Ti3AuN (Cmcm)
functional: ML-r2SCAN meta-GGA
percentage of solar radiation absorbed by an opaque slab: 43.7 %

orthorhombic KAg$_2$TaS$_4$ (Ama2), temperature: 300 K
functional: ML-r2SCAN+rVV10
median mean free path of heat-carrying phonons: 3.47 nm